Estimated by a model fitted to DFT

## cubic Y2O3 (Ia-3), Cu on Y's site next to Ga on Y's site
surrogate DFT-HSE06 results
remark: shallow levels aren't counted
trap level E$_{t}$ − E$_{v}$ (1+/0): 0.84 eV

## monoclinic HfO2 (P21/c), Mn on Hf's site next to interstitial H
ML-predicted DFT-HSE06 results
remark: shallow levels aren't counted
trap level E$_{t}$ − E$_{v}$ (1+/0): 1.45 eV

## cubic diamond (C), substitutional Bi atom paired with a substitutional O atom
surrogate DFT-HSE06 results
remark: shallow levels aren't counted
trap level E$_{t}$ − E$_{v}$ (1+/0): 2.57 eV

## α-Al$_{2}$O$_{3}$ (#167), Ca replacing Al paired with Cr in an interstitial position
ML-DFT-HSE06 results
remark: shallow levels aren't counted
trap level E$_{t}$ − E$_{v}$ (2+/1+): 2.19 eV

## beta-Ga$_{2}$O$_{3}$ (#12), S replacing O paired with Mn in an interstitial position
ML-DFT-HSE06 results
remark: shallow levels aren't counted
trap level E$_{t}$ − E$_{v}$ (6+/5+): 0.29 eV

## low quartz (SiO$_{2}$), F replacing O paired with vanadium in an interstitial position
surrogate DFT-HSE06 results
remark: shallow levels aren't counted
trap level E$_{t}$ − E$_{v}$ (3+/2+): 2.36 eV

## hexagonal GaN, Cr in an interstitial position paired with Li in an interstitial position
ML-DFT-HSE06 results
remark: shallow levels aren't counted
trap level E$_{t}$ − E$_{v}$ (4+/3+): 0.16 eV

## diamond cubic Si (#227), substitutional Sb atom paired with a substitutional Zn atom
ML-estimated DFT-HSE06 results
remark: shallow levels aren't counted
trap level E$_{t}$ − E$_{v}$ (0/1-): 0.29 eV

## rutile GeO$_{2}$, La replacing Ge paired with vanadium in an interstitial position
estimated DFT-HSE06 results
remark: shallow levels aren't counted
trap level E$_{t}$ − E$_{v}$ (2+/1+): 2.37 eV